crystal  theory  remark  electron barrier [eV]
P63/mmc Tm(10-10) on P63mc GaN(10-10)  ML-r2SCAN+rVV10 with HSE06 band edges  this method failed a lab check; 4f levels left out  0.87
hexagonal TlInS2 (10-10) with a rhombohedral PtCoO2 (01-12) overlayer  ML-r2SCAN+rVV10 with HSE06 band edges  this method failed a lab check  0.10
orthorhombic Cu2CdSiS4 (010) with a rhombohedral PtCoO2 (01-12) overlayer  ML-r2SCAN+rVV10 with HSE06 band edges  this method failed a lab check  1.25
tetragonal CdZnTe2 (100) [zincblende (110)] with a cubic Co2FeSi (110) overlayer  ML-r2SCAN+rVV10 with HSE06 band edges  this method failed a lab check  0.32
P4/nmm HfSiS(001) on F-43m GaP(110)  ML-r2SCAN+rVV10 with HSE06 band edges  this method failed a lab check  1.24
rhombohedral BaTiF6 (11-20) with a tetragonal NbPd3 (112) overlayer  ML-r2SCAN+rVV10 with HSE06 band edges  this method failed a lab check  0.65
tetragonal Mg2NF (001) with a cubic Al (111) overlayer  ML-r2SCAN+rVV10 with HSE06 band edges  this method failed a lab check  1.16
Fm-3m LaS(100) on Cmcm TlI(010)  ML-r2SCAN+rVV10 with HSE06 band edges  this method failed a lab check  -0.11
rhombohedral AgInO2 (01-12) with a cubic Ag (111) overlayer  ML-r2SCAN+rVV10 with HSE06 band edges  this method failed a lab check  0.05
cubic IrSb3 (110) with a tetragonal FePt (001) overlayer  ML-r2SCAN+rVV10 with HSE06 band edges  this method failed a lab check  0.73
R-3m SrSn2As2(0001) on C2/c Ba2ZnO3(001)  ML-r2SCAN+rVV10 with HSE06 band edges  this method failed a lab check  1.41
cubic MgS (100) with a cubic Cu (111) overlayer  ML-r2SCAN+rVV10 with HSE06 band edges  this method failed a lab check  1.17
Fm-3m Al(100) on R-3c CaCO3(0001)  ML-r2SCAN+rVV10 with HSE06 band edges  this method failed a lab check  3.01
cubic GaSb (110) with a cubic Li (110) overlayer  ML-r2SCAN+rVV10 with HSE06 band edges  this method failed a lab check  0.31
trigonal BeF2 (10-10) with a tetragonal TiAl (110) overlayer  ML-r2SCAN+rVV10 with HSE06 band edges  this method failed a lab check  3.36
cubic TiCoSb (110) with a rhombohedral As (0001) overlayer  ML-r2SCAN+rVV10 with HSE06 band edges  this method failed a lab check  0.46
trigonal Nd2O3 (0001) with a cubic Cu (100) overlayer  ML-r2SCAN+rVV10 with HSE06 band edges  this method failed a lab check; 4f levels left out  1.95
tetragonal Ba2SnO4 (001) with a tetragonal ZrS (001) overlayer  ML-r2SCAN+rVV10 with HSE06 band edges  this method failed a lab check  1.47
tetragonal Cu2CdSnS4 (001) with a hexagonal Tl (10-10) overlayer  ML-r2SCAN+rVV10 with HSE06 band edges  this method failed a lab check  0.06
tetragonal Ba2SnO4 (001) with a cubic Ag (110) overlayer  ML-r2SCAN+rVV10 with HSE06 band edges  this method failed a lab check  1.66
tetragonal Mg2NF (101) with a tetragonal CoPt (001) overlayer  ML-r2SCAN+rVV10 with HSE06 band edges  this method failed a lab check  2.02
rhombohedral BiI3 (0001) with a tetragonal TaP (001) overlayer  ML-r2SCAN+rVV10 with HSE06 band edges  this method failed a lab check  0.29
orthorhombic MoO3 (100) with a rhombohedral SrSn2As2 (0001) overlayer  ML-r2SCAN+rVV10 with HSE06 band edges  this method failed a lab check  0.27
cubic CaO (100) with a tetragonal MoO2 (100) overlayer  ML-r2SCAN+rVV10 with HSE06 band edges  this method failed a lab check  4.56